A fitted model's guesses for possibly hypothetical materials (not simulated directly)

ML-r2SCAN+rVV10 predicts that orthorhombic GeSeTe in Pmm2, No. 25 has a vibrational free energy F_vib at T = 298 K of -47 meV atom⁻¹. ML-r2SCAN+rVV10 predicts that hexagonal MnY₃BSe₇ in P6₃, No. 173 has a C12 of 32 GPa.